{"formula": "TiZr/amorphous silica stack", "xc": "ML-r2SCAN meta-GGA", "remark": "a learned potential made the glass", "unrelaxed work of separation [J/m2]": 3.38}
{"formula": "F11GdZr2", "sg": "#72", "xc": "ML-r2SCAN meta-GGA", "hole effective mass [mₑ]": 12.2}
{"formula": "SrCuAs(0001) [P6_3/mmc] on top of magnesium oxide (100) [Fm-3m]", "xc": "ML-r2SCAN+rVV10 with HSE06 band edges", "barrier height for holes going from SrCuAs to MgO [eV]": 5.01}
{"formula": "glassy AlFeZr (atomic ratio Al:Fe:Zr = 61:24:15)", "xc": "ML-r2SCAN meta-GGA", "remark": "a learned potential made the glass", "energy of formation from the elements [eV/atom]": -0.12}
{"formula": "La10Mo3O24", "sg": "#5", "xc": "ML-r2SCAN meta-GGA", "high-frequency dielectric constant ε_∞ (r2SCAN)": 4.43}
{"formula": "GePRb3Se7", "sg": "#2", "case": "F_Se", "xc": "ML-r2SCAN+rVV10 with HSE06 band edges", "remark": "further charges may be stable", "trap level E_t − E_v (0/-1) [eV]": 1.35}
{"formula": "O5Sc2Zr", "sg": "#63", "xc": "ML-r2SCAN meta-GGA", "static dielectric constant": 14.1}
{"formula": "ZrCu4TaN8", "sg": "Amm2", "xc": "ML-r2SCAN meta-GGA", "bulk modulus B [GPa]": 144}
{"formula": "BBaO8S2", "sg": "#148", "xc": "ML-r2SCAN+U", "remark": "without LO-TO splitting", "ω_max(Γ) [cm⁻¹]": 1301}
{"formula": "Cr2Nb4O13", "sg": "P21/c", "xc": "ML-r2SCAN+U", "shear modulus G [GPa]": 83}
{"formula": "Ge2In3PtY3", "sg": "#155", "xc": "ML-r2SCAN meta-GGA", "plasma frequency ω_p [eV]": 2.84}
{"formula": "CdCs8Hf4Mg3O16", "sg": "#6", "xc": "ML-r2SCAN meta-GGA", "high-frequency dielectric constant ε_∞ (r2SCAN)": 3.25}
{"formula": "F3I3Rb2Zr", "sg": "#164", "xc": "ML-HSE06 hybrid DFT", "optical permittivity ε_opt": 2.97}
{"formula": "titanium disilicide/aluminum nitride (000-1) Schottky junction", "xc": "ML-r2SCAN with HSE06 band edges", "remark": "this method failed a lab check", "E_c − E_F at the interface [eV]": 2.17}
{"formula": "amorphous Ge21As6S35Te38", "xc": "ML-r2SCAN+D3", "remark": "a learned potential made the glass", "estimated band gap excluding tail states [eV]": 1.34}
{"formula": "ordered SnTe0.5S0.5", "sg": "#166", "xc": "ML-HSE06 hybrid DFT", "estimated band-gap energy [eV]": 0.05}
{"formula": "amorphous Si22Te39S39", "xc": "ML-r2SCAN with HSE06's shift", "remark": "a learned potential made the glass; this method failed a lab check", "estimated optical gap E_opt from Tauc extrapolation [eV]": 0.96}
{"formula": "Li7SbO6", "sg": "R3", "case": "neutral Li vacancy, Li-rich", "xc": "ML-r2SCAN meta-GGA", "defect formation enthalpy ΔH_f [eV]": 4.37}
{"formula": "Ga–Al–Sr–O glass (33.1 at.% Ga, 5.3 at.% Al, 2 at.% Sr and 59.6 at.% O)", "xc": "ML-r2SCAN meta-GGA", "remark": "a learned potential made the glass", "form. energy [eV/atom]": -2.40}
{"formula": "Li2SnWN4", "sg": "Pmn21", "xc": "ML-r2SCAN meta-GGA", "high-frequency dielectric constant ε_∞ (r2SCAN)": 5.36}
{"formula": "Ca3In3O8Ta", "sg": "#12", "xc": "ML-HSE06 hybrid DFT", "estimated band-gap energy [eV]": 1.98}
{"formula": "beryllium selenide (110) [F-43m] covered by scandium niobate (110) [P2/c]", "xc": "ML-r2SCAN+rVV10", "remark": "this method failed a lab check", "work of separation per unit area [J/m2]": 1.09}
{"formula": "glassy FeTiLaB (atomic ratio Fe:Ti:La:B = 60:6:4:30)", "xc": "ML-r2SCAN meta-GGA", "remark": "a learned potential made the glass", "dens. [g/cm3]": 6.77}
{"formula": "stack with a mixed oxide of cerium (50%) and germanium (50%) between amorphous SiO2 and amorphous HfO2", "xc": "ML-r2SCAN meta-GGA", "remark": "a learned potential made the glass; this method failed a lab check; the HfO2 is largely crystalline", "V_th shift [V]": -0.401}